Estimated by a model fitted to DFT

Co(0001) in contact with YPO4(100) (zircon type) by surrogate r²SCAN+rVV10 (remark: this method failed a lab check: a work of adhesion's change between two substrates) → work of separation (WoS) 0.82 J m⁻²